Neither calculated nor measured, every value below is a machine-learned model's estimate of what the named method would find. Some random noise has been added.

The ML-HSE06 value of the defect-defect binding energy for Ru occupying one Si site directly beside one Mn atom in place of a host Si atom in silicon (remark: all defects neutral) is about 1.47 eV.
The predicted neutral binding energy (referenced to the two isolated neutral defects, positive if pairing is favoured) for the In-on-Si substitution and a single Co interstitial side by side in SiGe, ordered as zinc blende (the real alloy is random), using ML-HSE06, is about 1.0 eV.
We consider a single B3V defect in Si after capturing one Cu atom in an interstitial position, for which the ML-HSE06 interstitial binding energy (relative to the existing neutral cluster and a distant neutral interstitial, positive if bound) is 2.8 eV.
Next is a vacancy whose nearest neighbours include one Al and two Se in Si (Fd-3m), where ML-HSE06 puts the cluster binding energy (isolated neutral vacancy and dopants minus the neutral cluster) at about 6.87 eV.
As for F at a site normally held by Ge paired with a substitutional Nb atom at nearest-neighbour distance in Ge (Fd-3m), the neutral-state binding energy with ML-HSE06 comes out at 1.99 eV.
Modelling substitutional Ge on the Si site and an extra Cl atom between lattice sites on neighbouring sites in silicon with ML-HSE06, one finds that the neutral-pair binding energy is 0.5 eV.
Based on ML-HSE06, the defect-pair binding energy for a defect pair in SiGe with one Sb atom in place of a host Si atom next to Mn at a site normally held by Si (remark: all defects neutral) is estimated at 1.5 eV.
For the trap binding energy (last interstitial only, all species neutral, positive if trapped) for Ge (Fd-3m) containing one W atom in an interstitial position attached to a single Si3V defect, the ML-HSE06 value is 4.4 eV.
Checked the ML-HSE06 binding energy (separated minus paired, all defects neutral) for the first-neighbour pair formed by the Cd-on-Ge substitution and a substitutional Pd atom in Ge (Fd-3m) and got 0.93 eV.
